Neural-network predictions for possibly hypothetical materials (not first-principles results):

When barium metaniobate [P-31m] is calculated with ML-DFT (r2SCAN) (remark: without LO-TO splitting), the top zone-centre optical mode is 733 cm⁻¹.
When CaPdSb [Pnma] is calculated with ML-DFT (r2SCAN) (remark: without LO-TO splitting), the top zone-centre optical mode is 211 cm⁻¹.
We ran ML-r²SCANh on Ba9Mn7O21 [P63] (remark: without LO-TO splitting) and found that its top zone-centre optical mode is 747 cm⁻¹.
When Ba2TiSiP4 [C2/m] is calculated with ML-DFT (r2SCAN) (remark: without LO-TO splitting), the top zone-centre optical mode is 488 cm⁻¹.
We ran ML-DFT (r2SCAN) on Cs2Sr4Mg3H16 [Amm2] (remark: without LO-TO splitting) and found that its top zone-centre optical mode is 1378 cm⁻¹.
When BaAgInTe₂ [R3m] is calculated with ML-r²SCAN+rVV10 (remark: without LO-TO splitting), the top zone-centre optical mode is 135 cm⁻¹.
We ran ML-r²SCAN+U on TbMn(SO₄)(OH)₃ [Pnma] (remark: without LO-TO splitting) and found that its top zone-centre optical mode is 3775 cm⁻¹.
When Rb4NaTa5O15 [Pmmm] is calculated with ML-r²SCANh (remark: without LO-TO splitting), the top zone-centre optical mode is 888 cm⁻¹.